Output of a DFT surrogate for real and hypothetical materials (not calculations).

monoclinic C15F10CsTiO5 [P2_1, no. 4] by ML-r2SCAN+rVV10 => hole effective mass 19.9 m0
orthorhombic LaNiB3O7 [Cmme, no. 67] by ML-r2SCAN+U => hole effective mass 4.5 m0
Sr9CaV4SnO20 [P-1] by ML-r2SCAN+U => hole effective mass 8.4 m0
orthorhombic BaZn2(BO3)2 [Immm, no. 71] by ML-r2SCAN+U => hole effective mass 2.14 m0
monoclinic CaY5O8(OH)·H2O [P2_1/c, no. 14] by ML-r2SCAN+rVV10 => hole effective mass 4.1 m0
monoclinic ScSbO4 [P2_1/c, no. 14] by ML-r2SCAN+U => hole effective mass 2.11 m0
Ge5H16ClN2O4PNb [P-1] by ML-r2SCAN+rVV10 => hole effective mass 6.8 m0
monoclinic Sr3ZrBr10 [Pm, no. 6] by ML-r2SCAN+rVV10 => hole effective mass 2.81 m0
RaAgAlF6 [P312] by ML-r2SCAN => hole effective mass 24.6 m0
RbLaCdO3 [Cmcm] by ML-r2SCAN+rVV10 => hole effective mass 3.05 m0
monoclinic Cs3Hf2P5Se18 [Cc, no. 9] by ML-r2SCAN+rVV10 => hole effective mass 4.2 m0
monoclinic SrLaCrRuO6 [P2/c, no. 13] by ML-r2SCAN => hole effective mass 3.23 m0